Throughout this document, values are a machine-learned model's estimates of what the named functional would produce, not calculations or measurements. Some random noise has been added.

In the ML-HSE06 description of a vacant Mo site in the first coordination shell of one vanadium atom in place of a host Te atom in monolayer MoTe2, the association energy (energy released on pairing, with all species neutral) is 2.7 eV.
[ML-r2SCAN] The interfacial dopant segregation energy for substitutional S placed at the AgZn (relaxed from COD 9008800)-on-Si(111) interface (remark: an idealized interface) is -2.1 eV.
Question: For an interface between AuGa2 and SiGe(001) containing an interstitial O atom (remark: an idealized interface), what is the segregation energy (negative when the best interface site is more stable than a site inside the semiconductor) in ML-r2SCAN? Answer: -0.6 eV.
In ML-HSE06, the binding energy (drop in energy from two distant neutral defects to one neutral pair) associated with orthorhombic Si2N2O with an extra Pt atom between lattice sites sitting right next to interstitial Cl is 4.31 eV.
ML-HSE06 puts the pair dissociation energy (energy needed to split the neutral pair into isolated neutral defects) for an interstitial Sc atom directly beside a single Ta interstitial in ZrO2 at -0.71 eV.
If ML-r2SCAN is used for an interstitial Ti atom in the interfacial region of ZrGe2/SiGe(110) (remark: an idealized interface), the resulting bulk-to-interface transfer energy (dopant energy at the best interface site minus that in the semiconductor) is about -2.3 eV.
Evaluating the incremental binding energy (separate cluster and interstitial minus the combined complex, all neutral) for interstitial Cl trapped by a vacancy decorated with four Ga on adjacent substitutional sites in Si (Fd-3m) with ML-HSE06 gives 5.2 eV.
Within ML-r2SCAN, the interfacial segregation energy for one vanadium atom in an interstitial position at an interface site in the ZrSi2/Ge(001) stack (remark: an idealized interface) comes to about -2.75 eV.
ML-HSE06 | the first-neighbour pair formed by a single B atom replacing Ge and the Cr_i defect in SiGe, ordered as zinc blende (the real alloy is random) (remark: all defects neutral) | binding energy | about 1.0 eV
Next is a complex of the Al interstitial and substitutional Ge at nearest-neighbour separation in C, where ML-HSE06 puts the binding energy (separated minus paired, all defects neutral) at about 0.08 eV.
The ML-HSE06 number for the pair binding energy (neutral charge states, negative if unbound) of the Cu_Ga substitutional defect in the first coordination shell of Br on the N sublattice in wurtzite GaN is 4.4 eV.
In the ML-HSE06 description of a vacancy decorated with two Mg and two P on adjacent substitutional sites in germanium, the overall cluster binding energy (all species neutral, positive when more stable than the fully separated parts) is 5.36 eV.
This section concerns Zr(0001) bonded to Ti-ended aluminium diboride-type TiB2(0001) with an amount of Ti equivalent to 1.08 ML in between (remark: not checked against measurements), whose relaxed adhesion energy (work per area to split the interface, minimized over which surface keeps the impurity) in ML-r2SCAN is about 3.8 J/m2.
Going by ML-HSE06, the pair stabilization energy (energy saved by combining two neutral defects into a neutral complex) for substitutional Hf on the W site paired with interstitial F at nearest-neighbour distance in bulk 2H-WSe2 should be 1.13 eV.
Within ML-r2SCAN, the dopant segregation energy (best interface site relative to the semiconductor interior, negative if the interface is preferred) for substitutional Mg sitting between the amorphous Zr0.6Tm0.4O1.54N0.17 film and the Si(001) surface (remark: an idealized interface; a learned potential made the glass) comes to about -6.18 eV.
Modelling an interstitial Sc atom sitting between the Na film and the Ge(110) surface (remark: an idealized interface) with ML-r2SCAN, one finds that the dopant segregation energy (positive if the dopant prefers the semiconductor interior to every interface site) is -2.7 eV.
